Surrogate-model predictions

1. InGaZnO4 (space group P2/m, #10), Sr_{In}–Zn_{Ga} center, ordered alloy structure: estimated HSE06 (remark: shallow levels aren't counted) charge-state transition level (0/−) referenced to the VBM 0.55 eV
2. monoclinic ZrO2 (space group P21/c), As on O's site next to Ta on Zr's site: surrogate HSE06 (remark: shallow levels aren't counted) charge-state transition level (0/−) referenced to the VBM 4.75 eV
3. 4H-SiC (space group P63mc), Au on C's site next to Sn on C's site: ML-predicted HSE06 (remark: shallow levels aren't counted) charge-state transition level (−/2−) referenced to the VBM 2.78 eV
4. ZnO, C_{O}–Li_{Zn} center: estimated HSE06 (remark: shallow levels aren't counted) charge-state transition level (+/0) referenced to the VBM 1.58 eV
5. Si, Pt_{Si}–Cl_{i} center: estimated HSE06 (remark: shallow levels aren't counted) charge-state transition level (0/−) referenced to the VBM 0.93 eV
6. theta-Al2O3 (space group C2/m), C on O's site next to interstitial Cu: ML-HSE06 (remark: shallow levels aren't counted) charge-state transition level (4+/2+) referenced to the VBM 1.2 eV
7. anatase TiO2, Li_{Ti}–N_{i} center: ML-predicted HSE06 (remark: shallow levels aren't counted) charge-state transition level (−/2−) referenced to the VBM 2.72 eV
8. monoclinic Ga2O3, Be_{Ga}–La_{Ga} center: ML-estimated HSE06 (remark: shallow levels aren't counted) charge-state transition level (0/−) referenced to the VBM 1.41 eV
9. hexagonal BN, C_{B}–Ge_{B} center: surrogate HSE06 (remark: shallow levels aren't counted) charge-state transition level (0/−) referenced to the VBM 4.88 eV
10. alpha-quartz SiO2, C_{O}–Cd_{Si} center: ML-predicted HSE06 (remark: shallow levels aren't counted) charge-state transition level (2−/3−) referenced to the VBM 6.58 eV
11. o-HfO2 (space group Pca2_1, #29), F_{O}–Ni_{i} center: surrogate HSE06 (remark: shallow levels aren't counted) charge-state transition level (+/0) referenced to the VBM 5.05 eV
12. cubic Y2O3, Cl_{O}–N_{i} center: ML-estimated HSE06 (remark: shallow levels aren't counted) charge-state transition level (0/−) referenced to the VBM 3.66 eV
13. zinc-blende InP (space group F-43m), Mo on In's site next to Ti on In's site: ML-estimated HSE06 (remark: shallow levels aren't counted) charge-state transition level (3+/2+) referenced to the VBM 0.18 eV
14. quartz-type GeO2, Li_{Ge}–Mg_{Ge} center: surrogate HSE06 (remark: shallow levels aren't counted) charge-state transition level (3−/4−) referenced to the VBM 4.74 eV
15. cubic diamond (C), S_{C}–Sb_{C} center: ML-HSE06 (remark: shallow levels aren't counted) charge-state transition level (+/0) referenced to the VBM 2.75 eV
16. AlN, v_{Al}–v_{Al} center: ML-predicted HSE06 (remark: shallow levels aren't counted) charge-state transition level (4−/5−) referenced to the VBM 3.67 eV
17. sinoite (Si2N2O), Ga_{N}–v_{Si} center: estimated HSE06 (remark: shallow levels aren't counted) charge-state transition level (3+/2+) referenced to the VBM 0.84 eV
18. diamond-cubic Ge (space group Fd-3m), interstitial Li next to interstitial Li: ML-HSE06 (remark: shallow levels aren't counted) charge-state transition level (2+/0) referenced to the VBM 0.63 eV
19. zinc-blende GaAs (space group F-43m), Lu on Ga's site next to interstitial Fe: estimated HSE06 (remark: shallow levels aren't counted) charge-state transition level (+/0) referenced to the VBM 0.76 eV
20. zinc-blende ZnS (space group F-43m, #216), Si_{Zn}–v_{S} center: estimated HSE06 (remark: shallow levels aren't counted) charge-state transition level (4+/2+) referenced to the VBM 0.6 eV
21. MgO (space group Fm-3m), Nb on Mg's site next to interstitial F: estimated HSE06 (remark: shallow levels aren't counted) charge-state transition level (0/−) referenced to the VBM 5.79 eV
22. CaF2 (space group Fm-3m), Al on Ca's site next to As on Ca's site: ML-HSE06 (remark: shallow levels aren't counted) charge-state transition level (3+/2+) referenced to the VBM 2.13 eV
23. bixbyite In2O3 (space group Ia-3, #206), As_{In}–S_{O} center: ML-predicted HSE06 (remark: shallow levels aren't counted) charge-state transition level (2+/0) referenced to the VBM 2.17 eV
24. rhombohedral perovskite LaAlO3, Cr_{i}–Fe_{i} center: ML-HSE06 (remark: shallow levels aren't counted) charge-state transition level (+/0) referenced to the VBM 4.06 eV
25. Cu2O (space group Pn-3m, #224), Sb substitutional on Cu paired with the vanadium interstitial: ML-HSE06 (remark: shallow levels aren't counted) charge-state transition level (2+/+) referenced to the VBM 0.67 eV
26. beta-Si3N4, v_{Si}–Na_{i} center: ML-predicted HSE06 (remark: shallow levels aren't counted) charge-state transition level (−/2−) referenced to the VBM 2.12 eV
27. GaP, Li_{Ga}–Cl_{i} center: ML-HSE06 (remark: shallow levels aren't counted) charge-state transition level (0/−) referenced to the VBM 0.38 eV
28. HfZrO4 (space group Pc, #7), Sc_{Zr}–Zn_{Hf} center, ordered alloy structure: ML-predicted HSE06 (remark: shallow levels aren't counted) charge-state transition level (+/0) referenced to the VBM 0.58 eV
29. zircon (ZrSiO4), Ga_{Si}–Ga_{Si} center: surrogate HSE06 (remark: shallow levels aren't counted) charge-state transition level (+/0) referenced to the VBM 0.33 eV
30. antiferrodistortive SrTiO3, Fe_{Ti}–Ta_{Sr} center: ML-estimated HSE06 (remark: shallow levels aren't counted) charge-state transition level (+/0) referenced to the VBM 3.04 eV
31. tungstenite (WS2) (space group P6_3/mmc, #194), F_{S}–F_{i} center: ML-HSE06 (remark: shallow levels aren't counted) charge-state transition level (0/−) referenced to the VBM 1.44 eV
32. GaN, Ti_{Ga}–Li_{i} center: ML-predicted HSE06 (remark: shallow levels aren't counted) charge-state transition level (2+/+) referenced to the VBM 2.32 eV